Output of a DFT surrogate for known or invented materials (not first-principles results)

Compound, Space group, Method, Result
Ce3Th6PdO20, C222, an ML model of an optimally tuned hybrid with spin-orbit coupling, estimated E_gap 3.37 eV
ordered Si1.5Sn3.5Rh(100) slab, Cmmm, ML-r²SCAN, workfunction 4.37 eV